Estimates, from a fitted model

# ML-estimated bandgap [eV]; ML-estimated formation enthalpy [eV/atom]; ML-estimated volume per atom [Å³]; ML-estimated Debye temperature θ_D [K]
Sr3BiAs [Pm-3m]: 0.70 -1.13 35.1 210
Sr2GaSbSe5: 1.94 -1.29 27.2 210
HoFe0.81Cr0.19O3: 1.99 -2.90 11.34 470
Ga0.8Fe0.2H6BrO4: 3.53 -1.20 11.01 320
CsSb5Te2Se3S3: 0.95 -0.38 29.9 170
Pr5Ge0.75Si2.25N9: 2.92 -1.49 14.15 430
MnFeO3: 1.51 -1.87 10.22 530
YAuTe2: 1.00 -0.99 29.0 170
InSBr0.93I0.07: 2.80 -0.87 27.9 170
CsEr0.95La0.05ZnSe3: 2.52 -1.62 29.6 180
Sc4Nb3RhO15: 2.96 -3.15 11.60 540
Re0.8Ir0.2O3: 2.30 -1.43 15.87 230
Al0.32Cd0.68Sb0.45Te0.55: 1.54 -0.38 31.4 190
Sn0.96Mn0.04O2: 3.69 -1.98 11.78 550
CaFe2P4O14: 2.65 -2.46 12.09 530
Cs0.5Li0.5FeCr4O8: 1.85 -2.25 11.17 520
Na1.48Zn0.66Cd0.44Cu0.37SnS4.1: 2.24 -0.87 24.1 240
Li2.8Sb0.2Se0.5: 2.48 -0.80 17.47 370
PtSc0.4In7.6O8: 1.50 -1.69 15.77 330
Nd0.2Ce0.8YO3: 3.12 -3.89 15.05 430
Ca0.4Ba0.6ZnSO: 3.80 -2.11 18.57 320
YBrO: 5.78 -3.31 20.2 260
NaAsHgS4: 2.51 -0.47 24.2 180
Sm0.06Pr4.94C3O9: 3.65 -2.90 14.90 340